compound	space group	method	result
Li2TeSe2S	P2/c	ML-r2SCAN+rVV10	12 component of the elastic stiffness tensor in Voigt notation 18 GPa
Sr3Ga2(SO3)6	R-3c	ML-DFT-r2SCAN	electron effective mass in the ab plane 1.38 m_0